Learned estimates of DFT results for real and hypothetical materials

## In0.25Al0.0625Ga0.6875As0.5P0.5/AlAs0.9375Sb0.0625 heterojunction, (110) orientation, at the in-plane lattice constant of GaAs
ML-HSE06 with spin–orbit coupling results
remark: this method failed a lab check
valence band offset ΔE_v (positive if lower in AlAs0.9375Sb0.0625): 0.15 eV

## monoclinic CaY2HfTe6 (010) (#12)
ML-DFT (r2SCAN) results
specific surface energy: 0.41 J/m^2

## cubic Cs4SnS4 (#218), Li interstitial
an ML model of the study of a defect (r²SCAN, against HSE06's band edges) results
remark: further charges may be stable
E_f(defect) at E_F = (E_V + E_C)/2 for the most favorable chemical potentials: 0.34 eV

## Y0.5Bi0.5LuO3/La0.5Bi0.5Sc0.5Lu0.5O3 heterojunction, (001) orientation, at the in-plane lattice constant of La0.5Bi0.5ScO3
an ML model of a dielectric-dependent hybrid with spin–orbit coupling results
remark: this method failed a lab check
conduction band offset ΔE_c (positive if lower in Y0.5Bi0.5LuO3): -0.49 eV

## tetragonal TiO2 (#136), Al substitutional on Ti
ML-r²SCAN with HSE06 band edges results
remark: further charges may be stable
(−/0) defect level above the top of the valence band: 0.35 eV

## triclinic K3Gd3P4S16 (#2)
ML-r²SCAN+rVV10 results
remark: without LO-TO splitting
maximum zone-center phonon frequency (no LO-TO splitting): 624 cm^-1

## monoclinic Ti2W2C3 (10-1) (#12)
ML-DFT (r2SCAN) results
vacuum work function: 3.98 eV

## Cr(110) in contact with TeO2(100)
ML-r²SCAN+rVV10 with HSE06 band edges results
n-type SBH: 1.84 eV

## tetragonal CdIn2Se4 (#121)
ML-hybrid DFT (HSE06) results
electronic dielectric constant: 6.46

## cubic RhSbS (#198)
ML-DFT (r2SCAN) results
isotopically pure average lattice thermal conductivity at 300 K (r2SCAN, BTE): 21.8 W/mK

## KIO3 (Pnma), (100) surface, from the bulk band edges
ML-DFT (r2SCAN) results
VBM depth below vacuum: 6.17 eV

## tetragonal Sc4Fe3Pt5Rh6Au (104) (#123)
ML-DFT (r2SCAN) results
specific surface energy: 1.95 J/m^2

## monoclinic AgAlOS (010) (#9)
ML-r²SCAN+rVV10 results
VBM depth below vacuum: 6.05 eV

## Cu2CdGeTe3S (Cm), (221) surface
ML-DFT (r2SCAN) results
specific surface energy: 0.39 J/m^2

## In0.125Al0.125Ga0.75As0.625P0.375/Al0.625Ga0.375As0.625Sb0.375 heterojunction, (001) orientation, at the in-plane lattice constant of GaAs
ML-HSE06 with spin–orbit coupling results
remark: this method failed a lab check
conduction band offset ΔE_c (positive if lower in In0.125Al0.125Ga0.75As0.625P0.375): 0.04 eV

## Ca3Ga2O6 (I4/mmm), (101) surface, from the bulk band edges
ML-hybrid DFT (HSE06) results
VBM depth below vacuum: 5.74 eV